# Learned estimates of DFT results for real and hypothetical materials

Ra3Sn2O7 [I4/mmm, No. 139] by ML-r²SCAN => mean electron mass 0.29 m_e
La6FePb2 [Fm-3m, No. 225], neutral Pb vacancy (V_Pb), Pb-rich by ML-r²SCAN => defect formation energy 3.28 eV
ScGaPbF8 [R-3, No. 148] by ML-HSE => predicted band gap 7.08 eV
GdSn2TaV8O28 [P-1, No. 2] by ML-r²SCAN => shear modulus 27.1 GPa